Surrogate-model predictions for known or invented materials.

Compound, Space group, System, Method, Remark, Result
InAsSe3, C2/m, -, ML-hybrid DFT (HSE06), -, estimated bandgap 0.8 eV
amorphous Y61Ti39 oxide, -, -, ML-r²SCAN+rVV10, a learned potential made the glass, Young's modulus 118 GPa
Ba2Sr2Sc8Bi7MoO32, C2, -, ML-r²SCAN+U, -, estimated bandgap 0.5 eV
Sb, R-3m, dilute Sn solute, ML-r²SCAN+rVV10, -, solution energy referenced to the solute's elemental chemical potential 0.1 eV
K3GaSi2O7, P63/mmc, at 300 K, ML-DFT (r2SCAN), -, isotope-pure lattice thermal conductivity (LTC) 2.7 W/m-K
Cs3K3Ir7Ru7, P-1, (001) surface, ML-r²SCAN+rVV10, -, surface formation energy 0.2 J/m2
Mg3Pd3Au2 (100) surface, Pbam, -, ML-DFT (r2SCAN), -, surface formation energy 1.3 J/m2
Y5Al3Fe2O15, R-3c, -, ML-DFT (r2SCAN), -, estimated bandgap 1.7 eV
melt-quenched amorphous 53.3Ta2O5-36.1ZrO2-10.7La2O3 (mol%), -, -, ML-r²SCAN+rVV10, a learned potential made the glass, ΔE_form -3.3 eV/atom
BaNi2Si, Pmmn, -, ML-DFT (r2SCAN), -, formation energy -0.5 eV/atom
CoCu/a-HfSiO4, -, -, ML-DFT (r2SCAN), a learned potential made the glass; this method failed a lab check, WF_eff 4.3 eV
LaTiCuN2, Cm, -, ML-DFT (r2SCAN), -, modulus of elasticity in shear 66 GPa